A fitted model's guesses

ML-r²SCAN+rVV10 with HSE06 band edges gives Ni(111) on SrF2(110) (fluorite structure) an n-type barrier height of 3.96 eV.
ML-r²SCAN predicts that Lu6Sn4O17 (space group P2/c) has an effective mass of holes of 5.7 mₑ.
ML-HSE06 predicts that KVO3(110) (space group Pbcm) (from the bulk band edges) has an E_vac − E_VBM of 8.35 eV.
ML-r²SCAN predicts that Pd3Ag2Zn (space group P4/mmm) has an enthalpy of formation of -0.26 eV atom⁻¹.
ML-r²SCAN gives NaGe2As2PO12 (space group R-3c) a static dielectric constant ε0 of 9.1.
ML-RPBE gives Ni3Co3Al2(010) (space group Pmn21) a RPBE adsorption energy of H of -0.50 eV.
ML-r²SCAN+U gives V2WO7(100) (space group Imm2) an E_vac − E_VBM of 6.21 eV.
ML-r²SCAN+rVV10 with HSE06 band edges predicts that P-4m2 AlGaAs2(001) [zincblende (100)] on P21/m Bi2In4S9(101), fit 2 has a valence band discontinuity ΔEv (positive if higher in AlGaAs2) of 1.38 eV.
ML-RPBE predicts that AgCuPS4(100) (space group I-4) has a RPBE adsorption energy of H of 0.04 eV.
ML-r²SCAN+rVV10 predicts that a film of trigonal Mg3Nb6O11 (01-12) on cubic Ba2MgWO6 (100) (remark: this method failed a lab check) has a W_sep of 2.56 J/m2.
ML-r²SCAN+rVV10 gives Mg14W14N28H (space group P-6) a bulk modulus of 268 GPa.
ML-r²SCAN predicts that Sc4Se3S (space group Cmmm) has a ħω_p of 3.48 eV.
ML-r²SCAN predicts that HfO2 with a largely disordered RhRe metal gate (remark: a learned potential made the glass) has an unrelaxed work of separation of 2.12 J/m2.
ML-r²SCAN gives ScNb2In2Tc2Os(112) (space group I-4m2) a workfunction of 4.04 eV.
ML-HSE06 predicts that Tl3Ga13As12P4 (space group P-1) has an optical dielectric constant of 11.8.
ML-r²SCAN+rVV10 with HSE06 band edges predicts that NiAl(110) on Si2N2O(110) (sinoite structure) has an n-type barrier height of 4.05 eV.
ML-r²SCAN+rVV10 gives a film of monoclinic Cu2SiSe3 (010) on t-HfO2 (100) (remark: this method failed a lab check) a W_sep of 1.43 J/m2.
ML-r²SCAN+rVV10 gives CsInTeBr6 (space group P312) an electron effective mass m* of 2.04 mₑ.
ML-BEEF-vdW, on RPBE's structures gives ZnPt2(210) (space group Pnma) a ΔE_CO* (BEEF-vdW) of -1.66 eV.
ML-r²SCAN gives tellurium dissolved at low concentration in fcc Cu an enthalpy of solution from the pure element of 1.29 eV.
ML-HSE06 + spin-orbit coupling gives Hg0.5Zn0.5Se/GaAs0.75Sb0.25 on GaAs(001) (remark: this method failed a lab check) a valence band discontinuity ΔEv (positive if higher in Hg0.5Zn0.5Se) of -0.67 eV.
ML-r²SCAN with hybrid band edges predicts that Ba2In2O7 on top of 4H-SiC (remark: a learned potential made the glass; this method failed a lab check) has a conduction-band offset ΔEc (barrier for electrons) of -1.25 eV.
ML-r²SCAN predicts that ScNi4Si2 (space group P42/mnm) has a predicted bandgap of 0.00 eV.
ML-r²SCAN+rVV10 predicts that non-crystalline ZnO-WO3-SiO2-SnO2 (molar ratio 62:19:13:6) (remark: a learned potential made the glass) has an E_form of -2.00 eV atom⁻¹.